Estimates, from a fitted model

Columns: ML-estimated direct gap [eV]; ML-estimated hardness [GPa]; ML-estimated fundamental gap [eV]; ML-estimated incompressibility [GPa]
K3SeH 4.04 0.74 3.53 19
As6H4O24Zn7 5.06 4.26 4.52 64
Ho3Ba0.44Ca0.06SiS7 2.90 4.56 2.73 70
K6Cd3In2Cl18 5.27 0.70 4.53 21
Ba0.53Sr0.47TiO3 3.72 7.4 3.38 140
LiBr0.21Cl0.79 7.88 0.343 8.28 32
CoAl3Cl3 1.76 3.30 1.55 39
Li3BiS3 2.47 1.49 1.99 31
Pb0.33V0.97Nb0.03Se2 0.47 2.71 0.32 59
Sr8Mn8O23 2.78 7.7 2.51 130
BiSnSe3 (space group R-3) 0.68 1.11 0.48 41
Cs3Nb2Ag3S8 2.75 1.46 2.49 18
TiI2O7 3.50 3.39 3.26 37
BiMnO8W2 2.43 5.1 2.45 110
Li2Zn0.09Cu0.91Br4 2.03 0.98 2.06 20
(CH3OH3)3Sc2Br9 4.06 0.94 3.46 11